According to ML-r2SCAN+U+rVV10, a Te₂Mo₃O₁₅(001) slab (space group P2₁) has an ionization potential of 8.86 eV.

According to ML-r2SCAN+rVV10, a BaZrSe₃(001) slab (space group Pnma) has an ionization potential of 5.66 eV.

According to ML-r2SCAN, a Na₂BeGeS₄(100) slab (space group I4̄) has an ionization potential of 6.37 eV.

At the ML-r2SCAN level, a CuBe₂AlS₄(100) slab (space group Pc) shows an ionization potential of 5.91 eV.

At the ML-r2SCAN level, a K₄VRuO₈(101̄0) slab (space group P6₃mc) shows an ionization potential of 3.94 eV.

According to ML-r2SCAN+rVV10, the (011) surface of ZrSeSI2 (space group P2221) has an ionization potential of 5.79 eV.

According to ML-r2SCAN+U+rVV10, a Ni₂Mn₃O₈(110) slab (space group Pmn2₁) has an ionization potential of 6.68 eV.

At the ML-r2SCAN+rVV10 level, the (101) surface of Li6AsS5I (space group Cc) shows an ionization potential of 5.76 eV.

According to ML-r2SCAN+rVV10, a CuIn₂AsTe₂(010) slab (space group Imm2) has an ionization potential of 4.71 eV.

According to ML-r2SCAN+rVV10, the (10-14) surface of CdSiS3 (space group R-3c) has an ionization potential of 6.32 eV.

According to ML-r2SCAN, a RbLa₂CuS₄(130) slab (space group Cmc2₁) has an ionization potential of 4.07 eV.

At the ML-r2SCAN level, an YAg₂BiS₄(001) slab (space group P2/m) shows an ionization potential of 4.97 eV.

According to ML-r2SCAN, the (21-31) surface of Nd6MoO12 (space group R-3) (remark: 4f levels left out) has an ionization potential of 5.61 eV.

At the ML-r2SCAN+rVV10 level, an α-Li₂O(111) slab shows an ionization potential of 4.14 eV.

At the ML-r2SCAN level, a CuSeO₃(001) slab (space group Pnma) shows an ionization potential of 6.20 eV.

According to ML-r2SCAN+rVV10, the (001) surface of Mg2GeSe4 (space group Pnma) has an ionization potential of 6.14 eV.

According to ML-r2SCAN+rVV10, a K₂TiAlSb₃Se₂O₇(113̄) slab (space group C2/m) has an ionization potential of 4.70 eV.

According to ML-r2SCAN+rVV10, a K₂CaBr₄(001) slab (space group Pbam) has an ionization potential of 6.56 eV.

According to ML-r2SCAN+rVV10, the (010) surface of CdAl(HAsO4)(AsO4)·2H2O (space group P21) has an ionization potential of 7.60 eV.

According to ML-r2SCAN, a CaYAgS₃(113̄) slab (space group C2/m) has an ionization potential of 4.90 eV.

At the ML-r2SCAN level, a Cu₂SnGeS₂(100) slab (space group Cmc2₁) shows an ionization potential of 4.73 eV.

According to ML-r2SCAN, the (102) facet of Ba₂O(O₂) (space group P4/nmm) has an ionization potential of 3.06 eV.

According to ML-r2SCAN+rVV10, the (112) surface of TcIrSi3 (space group P-4c2) has an ionization potential of 4.96 eV.

At the ML-r2SCAN level, a NaCuZrSeS₂(110) slab (space group Cmcm) shows an ionization potential of 4.17 eV.

At the ML-r2SCAN level, a K₃Bi₂InS₆(111) slab (space group P2₁/c) shows an ionization potential of 4.68 eV.

According to ML-r2SCAN+rVV10, a Ga₂Si₄O₁₁(001) slab (space group P1̄) has an ionization potential of 7.53 eV.

At the ML-r2SCAN level, an AlSb(112̄0) slab (space group P6₃mc) shows an ionization potential of 5.12 eV.

According to ML-r2SCAN, a BaS(101̄0) slab (space group P3₁21) has an ionization potential of 3.87 eV.

At the ML-r2SCAN+U+rVV10 level, a RbYVBr₆(101̄2) slab (space group P3̄1c) shows an ionization potential of 5.40 eV.

According to ML-r2SCAN+rVV10, the (010) surface of LiGaSe2 (space group Pmc21) has an ionization potential of 5.60 eV.

At the ML-r2SCAN+rVV10 level, the (110) surface of Na2HgO2 (space group I4/mmm) shows an ionization potential of 4.97 eV.

According to ML-r2SCAN+rVV10, the (211) surface of TlTaS3 (space group Pnma) has an ionization potential of 5.73 eV.